ML-r²SCAN predicts that monoclinic CaPO<sub>3</sub> (No. 14) (remark: without LO-TO splitting) has a highest phonon wavenumber at q = 0 (without LO–TO splitting) of 1148 cm^-1.
ML-r²SCAN predicts that orthorhombic BaGe<sub>2</sub>B<sub>2</sub>O<sub>8</sub> (No. 62) (remark: without LO-TO splitting) has a highest phonon wavenumber at q = 0 (without LO–TO splitting) of 1158 cm^-1.
ML-HSEsol predicts that hexagonal CsTbSiS<sub>4</sub> (No. 185) (remark: without LO-TO splitting) has a highest phonon wavenumber at q = 0 (without LO–TO splitting) of 590 cm^-1.
ML-r²SCAN gives Sr6TaSnO9 (Amm2) (remark: without LO-TO splitting) a highest phonon wavenumber at q = 0 (without LO–TO splitting) of 672 cm^-1.
ML-r2SCAN+U gives hexagonal CuFeRh<sub>2</sub>O<sub>5</sub> (No. 187) (remark: without LO-TO splitting) a highest phonon wavenumber at q = 0 (without LO–TO splitting) of 670 cm^-1.
ML-r²SCAN gives monoclinic SrZr(BO<sub>3</sub>)<sub>2</sub> (No. 5) (remark: without LO-TO splitting) a highest phonon wavenumber at q = 0 (without LO–TO splitting) of 1315 cm^-1.
ML-r2SCANh gives NbLuS4 (Pc) (remark: without LO-TO splitting) a highest phonon wavenumber at q = 0 (without LO–TO splitting) of 418 cm^-1.
ML-r2SCAN+U predicts that Ba3MnNb2O9 (P-3m1) (remark: without LO-TO splitting) has a highest phonon wavenumber at q = 0 (without LO–TO splitting) of 797 cm^-1.
ML-r2SCAN+rVV10 gives monoclinic Ti<sub>2</sub>Pd<sub>3</sub>S<sub>10</sub> (No. 11) (remark: without LO-TO splitting) a highest phonon wavenumber at q = 0 (without LO–TO splitting) of 492 cm^-1.
ML-r²SCAN gives rhombohedral PbGa<sub>2</sub>Sb<sub>2</sub>O<sub>7</sub> (No. 155) (remark: without LO-TO splitting) a highest phonon wavenumber at q = 0 (without LO–TO splitting) of 841 cm^-1.
ML-r2SCAN+rVV10 gives monoclinic Ga<sub>12</sub>Te<sub>9</sub>As<sub>4</sub>S<sub>3</sub> (No. 4) (remark: without LO-TO splitting) a highest phonon wavenumber at q = 0 (without LO–TO splitting) of 351 cm^-1.
ML-r²SCAN gives BeAl2S4 (I-4) (remark: without LO-TO splitting) a highest phonon wavenumber at q = 0 (without LO–TO splitting) of 546 cm^-1.
ML-r²SCAN predicts that C9H9ClO (Fdd2) (remark: without LO-TO splitting) has a highest phonon wavenumber at q = 0 (without LO–TO splitting) of 3137 cm^-1.
ML-r²SCAN gives monoclinic Sr<sub>4</sub>Y<sub>2</sub>ZnGe<sub>7</sub>O<sub>22</sub> (No. 8) (remark: without LO-TO splitting) a highest phonon wavenumber at q = 0 (without LO–TO splitting) of 858 cm^-1.
ML-r²SCAN gives tetragonal Ta<sub>6</sub>FeGe<sub>3</sub>O<sub>2</sub> (No. 115) (remark: without LO-TO splitting) a highest phonon wavenumber at q = 0 (without LO–TO splitting) of 457 cm^-1.
ML-HSE predicts that trigonal Ba<sub>3</sub>H<sub>2</sub>Si<sub>2</sub>O<sub>6</sub> (No. 143) (remark: without LO-TO splitting) has a highest phonon wavenumber at q = 0 (without LO–TO splitting) of 1460 cm^-1.
ML-r2SCAN+U predicts that monoclinic Pb<sub>2</sub>ZnO<sub>3</sub> (No. 12) (remark: without LO-TO splitting) has a highest phonon wavenumber at q = 0 (without LO–TO splitting) of 536 cm^-1.
ML-r²SCAN predicts that hexagonal ScPtGe (No. 189) (remark: without LO-TO splitting) has a highest phonon wavenumber at q = 0 (without LO–TO splitting) of 265 cm^-1.
ML-r²SCAN gives NiPt3 (Pnma) (remark: without LO-TO splitting) a highest phonon wavenumber at q = 0 (without LO–TO splitting) of 228 cm^-1.
ML-r2SCAN+U gives monoclinic Ba<sub>3</sub>MgMnO<sub>6</sub> (No. 15) (remark: without LO-TO splitting) a highest phonon wavenumber at q = 0 (without LO–TO splitting) of 597 cm^-1.
ML-r2SCAN+U gives monoclinic SrNiCrNbO<sub>6</sub> (No. 7) (remark: without LO-TO splitting) a highest phonon wavenumber at q = 0 (without LO–TO splitting) of 798 cm^-1.
ML-r2SCAN+U predicts that orthorhombic Co<sub>3</sub>(BO<sub>3</sub>)<sub>2</sub> (No. 58) (remark: without LO-TO splitting) has a highest phonon wavenumber at q = 0 (without LO–TO splitting) of 1310 cm^-1.
ML-r²SCAN predicts that triclinic Sc<sub>9</sub>Te<sub>2</sub>SeS<sub>6</sub> (No. 1) (remark: without LO-TO splitting) has a highest phonon wavenumber at q = 0 (without LO–TO splitting) of 337 cm^-1.
ML-r²SCAN gives rhombohedral Mg<sub>2</sub>Sc<sub>3</sub>CrS<sub>8</sub> (No. 166) (remark: without LO-TO splitting) a highest phonon wavenumber at q = 0 (without LO–TO splitting) of 376 cm^-1.
ML-r²SCAN predicts that tetragonal HgZn<sub>5</sub>Si<sub>6</sub>As<sub>12</sub> (No. 82) (remark: without LO-TO splitting) has a highest phonon wavenumber at q = 0 (without LO–TO splitting) of 405 cm^-1.
ML-r²SCAN predicts that rhombohedral NaAg<sub>3</sub>Te<sub>2</sub> (No. 166) (remark: without LO-TO splitting) has a highest phonon wavenumber at q = 0 (without LO–TO splitting) of 155 cm^-1.
ML-r²SCAN predicts that cubic HfTi<sub>3</sub>C<sub>4</sub> (No. 221) (remark: without LO-TO splitting) has a highest phonon wavenumber at q = 0 (without LO–TO splitting) of 669 cm^-1.
ML-r²SCAN predicts that trigonal CsCuTc<sub>2</sub>O<sub>8</sub> (No. 147) (remark: without LO-TO splitting) has a highest phonon wavenumber at q = 0 (without LO–TO splitting) of 911 cm^-1.
ML-r²SCAN predicts that cadmium sulfite (CdSO3) (P21/c) (remark: without LO-TO splitting) has a highest phonon wavenumber at q = 0 (without LO–TO splitting) of 1058 cm^-1.
ML-r²SCAN predicts that tetragonal Cs<sub>2</sub>PoTeO<sub>6</sub> (No. 75) (remark: without LO-TO splitting) has a highest phonon wavenumber at q = 0 (without LO–TO splitting) of 708 cm^-1.
ML-r²SCAN predicts that WN2 (Fd-3m) (remark: without LO-TO splitting) has a highest phonon wavenumber at q = 0 (without LO–TO splitting) of 1168 cm^-1.
ML-r²SCAN predicts that tetragonal CdBeO<sub>2</sub> (No. 122) (remark: without LO-TO splitting) has a highest phonon wavenumber at q = 0 (without LO–TO splitting) of 729 cm^-1.